Machine-learning estimates, not calculations

## cubic TbHg(100) grown on monoclinic Ir4Si5(001)
ML-estimated r²SCAN+rVV10 results
work of separation W_sep: 3.6 J m-2

## orthorhombic Ru2Si(001) grown on orthorhombic V2MoO8(010)
ML-estimated r²SCAN+rVV10 results
remark: this method failed a lab check: work of separation
work of separation W_sep: 2.3 J m-2

## cubic TbNiSb(110) grown on orthorhombic Sb2S3(100)
ML-estimated r²SCAN+rVV10 results
work of separation W_sep: 1.3 J m-2

## hexagonal Sm(0001) grown on tetragonal LaCuOSe(101)
ML-estimated r²SCAN+rVV10 results
remark: this method failed a lab check: work of separation
work of separation W_sep: 1.9 J m-2

## Fd-3m MgCu2(110) on Fm-3m Ag(110)
ML-estimated r²SCAN+rVV10 results
work of separation W_sep: 2.8 J m-2

## orthorhombic HfSi(110) grown on cubic antiperovskite K3AuO(100)
ML-estimated r²SCAN+rVV10 results
remark: this method failed a lab check: work of separation
work of separation W_sep: 0.8 J m-2

## bcc Cs(110) grown on cubic YH2(111)
ML-estimated r²SCAN+rVV10 results
work of separation W_sep: 0.3 J m-2

## cubic ZrIr3(100) grown on fcc Au(111)
ML-estimated r²SCAN+rVV10 results
work of separation W_sep: 3.7 J m-2

## F-43m ScPtSb(110) on I41/a CaWO4(101)
ML-estimated r²SCAN+rVV10 results
work of separation W_sep: 0.9 J m-2

## cubic SrHg(100) grown on D022 NbGa3(112)
ML-estimated r²SCAN+rVV10 results
work of separation W_sep: 1.8 J m-2

## fcc Au(110) grown on tetragonal La2O2Te(101)
ML-estimated r²SCAN+rVV10 results
remark: this method failed a lab check: work of separation
work of separation W_sep: 0.9 J m-2

## Fd-3m YPt2(110) on Fm-3m Pt(110)
ML-estimated r²SCAN+rVV10 results
work of separation W_sep: 4.6 J m-2